Within ML-r2SCAN, amorphous Ti61B33W6 (remark: a learned potential made the glass; the modulus is about 15% above a fully relaxed glass's) is found to have an E of 176 GPa. Within ML-r2SCAN, Cs3OAt in Pm (at 300 K) is found to have a lattice thermal conductivity κ_pure of isotopically pure material of 0.40 W/m·K. Y₂C(0001) [R3̄m]/RhF₃(0001) [R3̄c], fit 3 was studied in ML-r2SCAN+rVV10 with HSE06 band edges (remark: this method failed a lab check), where its n-type SBH equals 1.01 eV. Within ML-r2SCAN+rVV10 with HSE06 band edges, Ti₅Si₃(101̄0) [P6₃/mcm]/MoS₂(0001) [R3m] (remark: this method failed a lab check) is found to have an n-type SBH of 0.59 eV. Within ML-r2SCAN, the interface between largely disordered Ca₃Ag and a-Al₂O₃, with 2 O/nm² at the interface (remark: a learned potential made the glass) is found to have a work of adhesion W_ad for rigid separation of 3.03 J m-2. Within ML-HSE06, La₁₄CaSb₇As₈ in C2/m, #12 is found to have a predicted VBM–CBM gap of 0.00 eV. Within ML-HSE06+SOC, InₓGa₁₋ₓAs (x = 0.375)/InAs₁₋ₓPₓ (x = 0.4375), coherently strained to (110)-oriented Ge (remark: this method failed a lab check) is found to have a valence band offset E_v(first layer) − E_v(second layer) of 0.02 eV. NiNb₈Ti₃N₁₁ in R3̄m, #166 was studied in ML-r2SCAN, where its bulk modulus K equals 306 GPa. Within ML-HSE06, Y₅Mn₃O₁₂ in P1, #1 is found to have a predicted VBM–CBM gap of 2.59 eV. Al₅AuNiLa in Imm2, #44 was studied in ML-r2SCAN, where its ρ(300 K) equals 13.8 μΩ-cm. amorphous Si64Ga25La11 oxide was studied in ML-r2SCAN+rVV10 (remark: a learned potential made the glass), where its E equals 67 GPa. LiPd(101̄0) [P6̄m2]/InN(0001) [P6₃/mmc] was studied in ML-r2SCAN+rVV10 with HSE06 band edges (remark: this method failed a lab check), where its n-type SBH equals -0.49 eV. Within ML-r2SCAN, the Ir₂Ag₁₈InZn₂Mg₁₂(112̄0) surface in P3m1, #156 is found to have an energy of adsorption of H₂O (r²SCAN meta-GGA) of -0.72 eV. Within ML-r2SCAN+rVV10 with HSE06 band edges, I41md NbP(001) on Cmc21 Ca3Ti2O7(100) (remark: this method failed a lab check) is found to have an n-type SBH of 0.27 eV. Within ML-HSE06, amorphous Al66Ge15Y11Ti8 oxide (remark: a learned potential made the glass) is found to have a predicted band gap including tail states of 4.76 eV. Within ML-r2SCAN, the (321) surface of Ti6CuAu in Pm-3 is found to have a surface energy γ of 2.14 J m-2.